Estimates from a network trained on simulations (not calculations)

At the ML-RPBE level, a (110)-oriented surface of NbIr2 [Fd-3m] shows an adsorption energy of O by RPBE of -1.33 eV.
According to ML-r²SCAN, the (10-14) surface of Sc3InCN [R32] has an adsorption energy of H by r2SCAN of -1.11 eV.
At the ML-r²SCAN level, a (010)-oriented surface of Th3InN [Cmcm] shows an adsorption energy of H by r2SCAN of -0.82 eV.
According to ML-r²SCAN, a (110)-oriented surface of ZnIrTe [F-43m] has an adsorption energy of H by r2SCAN of -0.54 eV.
At the ML-RPBE level, the (110) surface of Sc6Pd5 [Cmmm] shows an adsorption energy of O by RPBE of -2.85 eV.
At the ML-r²SCAN level, a (111)-oriented surface of MnPt6Au [Fm-3m] shows an adsorption energy of H by r2SCAN of -0.61 eV.
According to an ML model of the study of adsorption in HSE06+D4 (starting from r2SCAN's structures), a (101)-oriented surface of ScCoGe2 [Pbam] has an adsorption energy of H by HSE06+D4 of -0.89 eV.
According to ML-RPBE, a (100)-oriented surface of MoRu7O16 [Immm] has an adsorption energy of CO by RPBE of -1.23 eV.
According to an ML model of the study of adsorption in HSE06 (starting from r2SCAN's structures), a (111)-oriented surface of Ru3Ni20B6 [Fm-3m] has an adsorption energy of H by HSE06 of -0.78 eV.
According to an ML model of the study of adsorption in HSE06 (starting from r2SCAN's structures), a (105)-oriented surface of Y4C2O [Imma] has an adsorption energy of OH by HSE06 of -2.79 eV.
According to ML-RPBE, the (10-11) surface of U2Co12SbPb [P3] has an adsorption energy of S by RPBE of -2.05 eV.
At the ML model of the study of adsorption in HSE06+D4 (starting from r2SCAN's structures) level, the (01-15) surface of ZrTi2Pt9 [R-3m] shows an adsorption energy of N by HSE06+D4 of -0.51 eV.